# Output of a DFT surrogate for real and hypothetical materials (not first-principles results)

We ran ML-r2SCAN on O9B (P-3m1) and found that its estimated energy gap is 0.00 eV.
When the (001) surface of CaIn5Si2 (I4/mmm) is calculated with an ML model of the study of adsorption in HSE06+D4 (starting from r2SCAN's structures), the adsorption energy ΔE_H calculated with HSE06+D4 is 0.19 eV.
When Hg_S in bismuth disulfide (BiS2) (C2/m) is calculated with an ML model of the study of a defect (r2SCAN+rVV10, against HSE06's band edges) (remark: further charges may be stable), the defect formation energy at mid-gap under the most favorable growth conditions is 1.59 eV.
When K2LiLuH6 (Fm-3m) is calculated with ML-r2SCAN, the static dielectric constant κ is 9.5.
We ran ML-r2SCAN+rVV10 on the (110) surface of Ba3O2Se (Cmcm) and found that its ionization energy is 3.72 eV.
When Be2B24C (C222) is calculated with ML-HSE06, the estimated energy gap is 2.49 eV.
We ran an ML model of a dielectric-dependent hybrid + SOC on the interface of β-(Al0.375Ga0.625)2O3 with β-Al0.5In0.25Ga1.25O3 grown on β-Al0.5Ga1.5O3(010) (remark: this method failed a lab check) and found that its ΔE_c (second layer relative to the first layer) is -0.60 eV.
When the (10-10) surface of Hf2Ti3Zn5Co5Sb6Pt4 (P3) is calculated with ML-r2SCAN+rVV10, the γ_surf is 1.71 J/m2.